Estimated by a model fitted to DFT

{"compound": "LaCd (100) (Pm-3m) grown on Ti₃AlC (100) (Pm-3m)", "method": "ML-predicted r2SCAN+rVV10", "work of separation [J/m²]": 2.2}
{"compound": "iron (110) (Im-3m) grown on indium monoselenide (0001) (P6₃/mmc)", "method": "ML-predicted r2SCAN+rVV10", "remark": "this method failed a lab check: work of separation", "work of separation [J/m²]": 1.1}
{"compound": "P6/mmm YGa2(10-11) on P4/mmm MnPt(110)", "method": "ML-predicted r2SCAN+rVV10", "work of separation [J/m²]": 3.2}
{"compound": "titanium (10-10) (P6₃/mmc) grown on Zr₂InN (0001) (P6₃/mmc)", "method": "ML-predicted r2SCAN+rVV10", "work of separation [J/m²]": 3.9}